Q: What does ML-DFT (r2SCAN) give for post-perovskite CaSnO3 (temperature: 300)?
A: The isotope-pure κ_ph at room temperature, averaged over directions (BTE, r2SCAN) is 12 W/mK.

Task: estimate the ML-DFT (r2SCAN) result for PbSi(AsO4)2 in P-31m (calculated at 300 K).
Answer: lattice thermal conductivity κ_pure of isotopically pure material 5 W/mK

Q: What does ML-r2SCAN+rVV10 give for K3Dy2YTe6 (potassium dysprosium yttrium telluride) in C2/m (calculated at 300 K)?
A: The lattice thermal conductivity κ_pure of isotopically pure material is 2.3 W/mK.

Task: estimate the ML-DFT (r2SCAN) result for YZnAsS in P4/nmm (temperature: 300).
Answer: isotope-pure κ_ph at room temperature, averaged over directions (BTE, r2SCAN) 4 W/mK

Task: estimate the ML-r2SCAN+rVV10 result for Y3PS6 in Cmc2_1 (calculated at 300 K).
Answer: lattice thermal conductivity κ_pure of isotopically pure material 2.1 W/mK

Q: What does ML-r2SCAN+rVV10 give for BaMg5Sb4 (barium magnesium antimonide) in P-3m1?
A: The isotope-pure κ_ph at room temperature, averaged over directions (BTE, r2SCAN) is 1.3 W/mK.

Q: What does ML-DFT (r2SCAN) give for Ti3SnO8 (titanium tin oxide) in Cmme (calculated at 300 K)?
A: The lattice thermal conductivity κ_pure of isotopically pure material is 8 W/mK.

Q: What does ML-DFT (r2SCAN) give for Zn3Ga6Se8S4 in P-1 (at 300 K)?
A: The lattice thermal conductivity κ_pure of isotopically pure material is 6 W/mK.

Q: What does ML-r2SCAN+rVV10 give for Ca6Al5Cu3Se12S2 in C2/c (calculated at 300 K)?
A: The lattice thermal conductivity κ_pure of isotopically pure material is 0.9 W/mK.

Q: What does ML-DFT (r2SCAN) give for GdLu3S6 (gadolinium lutetium sulfide) in P2_1?
A: The isotope-pure κ_ph at room temperature, averaged over directions (BTE, r2SCAN) is 3.0 W/mK.

Q: What does ML-DFT (r2SCAN) give for CsCl2F in P4/mmm (calculated at 300 K)?
A: The lattice thermal conductivity κ_pure of isotopically pure material is 1.0 W/mK.

Q: What does ML-DFT (r2SCAN) give for Ca5Si2MoO11 in R-3m (at 300 K)?
A: The lattice thermal conductivity κ_pure of isotopically pure material is 2.4 W/mK.

Task: estimate the ML-DFT (r2SCAN) result for Zn4Nb2Se9 (zinc niobium selenide) in P-3c1 (calculated at 300 K).
Answer: lattice thermal conductivity κ_pure of isotopically pure material 0.9 W/mK

Task: estimate the ML-r2SCAN+rVV10 result for Ba6Be4Te3Se2O5 in P4mm (at 300 K).
Answer: lattice thermal conductivity κ_pure of isotopically pure material 2.9 W/mK

Q: What does ML-r2SCAN+rVV10 give for PaPS2 in P2_1/m?
A: The isotope-pure κ_ph at room temperature, averaged over directions (BTE, r2SCAN) is 6 W/mK.

Q: What does ML-DFT (r2SCAN) give for CdPt3O7 (cadmium platinum oxide) in R-3 (calculated at 300 K)?
A: The lattice thermal conductivity κ_pure of isotopically pure material is 33 W/mK.

Task: estimate the ML-r2SCAN+U result for Ni3OF5 in C2/m (at 300 K).
Answer: lattice thermal conductivity κ_pure of isotopically pure material 9 W/mK

Task: estimate the ML-DFT (r2SCAN) result for ZnGa(CN2)N in P222_1 (calculated at 300 K).
Answer: lattice thermal conductivity κ_pure of isotopically pure material 16 W/mK

Q: What does ML-DFT (r2SCAN) give for MgTeO3 in Pnma?
A: The isotope-pure κ_ph at room temperature, averaged over directions (BTE, r2SCAN) is 4 W/mK.

Q: What does ML-DFT (r2SCAN) give for HgAs (mercury arsenide) in P2_1/c (temperature: 300)?
A: The isotope-pure κ_ph at room temperature, averaged over directions (BTE, r2SCAN) is 1.0 W/mK.

Q: What does ML-DFT (r2SCAN) give for ordered MgTe0.5Se0.5 in R3m?
A: The isotope-pure κ_ph at room temperature, averaged over directions (BTE, r2SCAN) is 13 W/mK.

Q: What does ML-DFT (r2SCAN) give for Li2AgSb in F-43m (at 300 K)?
A: The lattice thermal conductivity κ_pure of isotopically pure material is 1.9 W/mK.

Q: What does ML-r2SCAN+rVV10 give for RbTlTe3Au2Se3 in C2/c (at 300 K)?
A: The lattice thermal conductivity κ_pure of isotopically pure material is 0.3 W/mK.

Q: What does ML-r2SCAN+U give for Cu2NiSeO4 in P2/m (calculated at 300 K)?
A: The lattice thermal conductivity κ_pure of isotopically pure material is 11 W/mK.

Q: What does ML-DFT (r2SCAN) give for BaPa2O6 (barium protactinium oxide) in Pnma?
A: The isotope-pure κ_ph at room temperature, averaged over directions (BTE, r2SCAN) is 3.1 W/mK.

Q: What does ML-r2SCAN+U give for Ba2CrNpO6 (barium chromium neptunium oxide) in Fm-3m (calculated at 300 K)?
A: The lattice thermal conductivity κ_pure of isotopically pure material is 8 W/mK.

Q: What does ML-DFT (r2SCAN) give for PbY2Te4 (lead yttrium telluride) in C2/m (calculated at 300 K)?
A: The lattice thermal conductivity κ_pure of isotopically pure material is 1.2 W/mK.

Task: estimate the ML-DFT (r2SCAN) result for SrCa2La6O12 (strontium calcium lanthanum oxide) in P-6.
Answer: isotope-pure κ_ph at room temperature, averaged over directions (BTE, r2SCAN) 1.8 W/mK

Q: What does ML-DFT (r2SCAN) give for CsScSeS in Cc (temperature: 300)?
A: The isotope-pure κ_ph at room temperature, averaged over directions (BTE, r2SCAN) is 0.7 W/mK.

Task: estimate the ML-DFT (r2SCAN) result for CaMg7Pd4O16 in Imma (at 300 K).
Answer: lattice thermal conductivity κ_pure of isotopically pure material 14 W/mK

Q: What does ML-DFT (r2SCAN) give for LiLuSe2 (lithium lutetium selenide) in P3m1?
A: The isotope-pure κ_ph at room temperature, averaged over directions (BTE, r2SCAN) is 8 W/mK.

Q: What does ML-r2SCAN+rVV10 give for C10H10O4 in I-42m?
A: The isotope-pure κ_ph at room temperature, averaged over directions (BTE, r2SCAN) is 2.3 W/mK.